{"formula": "Ru3PdCu11Co", "sg": "R-3m, rhombohedral", "xc": "ML-r2SCAN", "shear modulus [GPa]": 69}